Approximate values from a learned model for known or invented materials:

Compound  Space group  Case  Method  Remark  Result
P2/c Lu2WO6(101) on P-3m1 SrZn2P2(0001)  -  -  ML-r2SCAN+rVV10  this method failed a lab check  separation work 0.83 J m-2
CuAu(101)/zinc blende-structured BP(110) interface  -  -  ML-r2SCAN+rVV10 with HSE06 band edges  -  ΦBn 1.33 eV
Cr6Si5Tc4  C2/m  (001) surface  ML-r²SCAN  -  energy of adsorption of CO (r²SCAN meta-GGA) -2.20 eV
Hf₅Pd₂H₆  #139  -  ML-r²SCAN  -  formation energy -0.50 eV atom⁻¹
cubic TmAu(110)/cubic ZrMo₂(111) junction, lattice match 3  -  -  ML-r2SCAN+rVV10  this method failed a lab check  separation work 3.64 J m-2
Lu₅CN₄  #166  (011̄5) face  ML-r²SCAN  -  workfunction 2.98 eV
Bi(0001)–1L MoS₂ interface  -  -  ML-r2SCAN+rVV10 with HSE06 band edges  this method failed a lab check  ΦBn 0.18 eV
hexagonal MoS₂(0001)/monoclinic As₂S₃(010)  -  -  ML-r2SCAN+rVV10 with HSE06 band edges  -  valence band lineup (MoS₂ measured from As₂S₃) 0.55 eV